All results below come from a machine-learned surrogate that estimates what the named method would give; none is a calculation or measurement. Some random noise has been added.

The predicted pairing energy (positive if bound) for neutral defects for a silicon-on-oxygen substitution adjacent to copper at an interstitial site in beta-gallium oxide (C2/m), using ML-predicted HSE06, is 0.9 eV.
If you need the E_bind (neutral defects, positive = bound) for As on O's site next to interstitial Au in MgO (Fm-3m), ML-predicted HSE06 gives 2.1 eV.
ML-predicted HSE06 puts the E_bind for neutral pair from neutral constituents (energy released on pairing) for an interstitial Au atom complexed with Na at the B position in hexagonal BN at 3.6 eV.
With ML-predicted HSE06, the binding energy of the complex (neutral pair from neutral constituents, energy cost of separating the pair) for the manganese–selenium complex (Mn_i–Se_O) in monoclinic hafnium(IV) oxide (P21/c) is 0.0 eV.
Applied to B_{C}–Pt_{i} in cubic diamond (C), ML-predicted HSE06 gives the Eb for neutral defects (> 0 is attractive) as 6.1 eV.
At the ML-predicted HSE06 level, the binding energy (positive if they attract) (between neutral defects) for a Zn vacancy defect neighboring interstitial N in zinc blende ZnS (F$\bar{4}$3m) is 2.1 eV.
Result for the Fe_i–V_Zr center in baddeleyite (zirconium dioxide), ML-predicted HSE06 level, Eb (positive means attraction) for neutral pair from neutral constituents: 8.4 eV.
Note that the ML-predicted HSE06 binding energy for neutral defects (> 0 is attractive) for the sulfur-silver pair (S_O–Ag_i) in ordered Hf0.5Zr0.5O2 (Pc, ordered alloy) is about 0.1 eV.
With the ML-predicted HSE06 functional, the binding energy (positive if they attract) (between neutral defects) for C on Ga's site next to In on Ga's site in wurtzite GaN (P63mc) works out to 0.8 eV.
According to ML-predicted HSE06, the pairing energy for neutral pair from neutral constituents (energy cost of separating the pair) for Br on As's site next to interstitial Ni in zinc-blende AlAs (F-43m) equals 0.7 eV.
Evaluating the pairing energy (neutral pair from neutral constituents, energy cost of separating the pair) for the (Na$_{\mathrm{Cu}}$–Li$_{\mathrm{i}}$) defect complex in copper(I) oxide (Cu$_2$O) (Pn-3m, #224) with ML-predicted HSE06 gives 1.4 eV.
